{"formula": "HfO2 (010) [Pbca] on orthorhombic FeSe2 (010)", "xc": "ML-r2SCAN+rVV10 with HSE06 band edges", "ΔE_v (film relative to the substrate) [eV]": -3.19}
{"formula": "Sr6SnSi2(101) surface", "sg": "Immm, #71", "xc": "ML-r²SCAN", "γ_surf [J m⁻²]": 0.59}
{"formula": "CaSn0.5Ge0.5O3/PbTiO3 heterostructure on Ba0.5Pb0.5TiO3(001)", "xc": "an ML model of a dielectric-dependent hybrid + spin-orbit coupling", "remark": "this method failed a lab check", "ΔE_v (first layer relative to the second layer) [eV]": -1.71}
{"formula": "Ti (0001)/α-In2Se3 monolayer (octahedral In down)", "xc": "ML-r2SCAN+rVV10 with HSE06 band edges", "remark": "this method failed a lab check", "electron injection barrier [eV]": 0.45}
{"formula": "melt-quenched amorphous SnHfOx (Sn:Hf = 78:22)", "xc": "ML-r²SCAN", "remark": "a learned potential made the glass", "ε_s": 15.4}
{"formula": "Ho6SnP3Se2", "sg": "C2/m, #12", "xc": "ML-r²SCAN", "shear modulus G [GPa]": 55}
{"formula": "SrAg2GeS4", "sg": "Ama2, #40", "case": "Ge_Sr", "xc": "ML-r2SCAN+rVV10 with HSE06 band edges", "remark": "further charges may be stable", "(0/+1) level relative to the valence band maximum [eV]": 0.01}
{"formula": "Na8Be7SbTe28Se2", "sg": "Cmce, #64", "xc": "ML-r2SCAN+rVV10, quasi-harmonic to first order", "r2SCAN-calculated average linear thermal expansivity at room temperature [×10⁻⁶ K⁻¹]": 20.0}